ML-DFT (r2SCAN) gives Cs$_2$Sr$_3$S$_3$Re$_2$O$_{20}$ (#82) an E$_{coh}$ per atom of 5.07 eV atom⁻¹.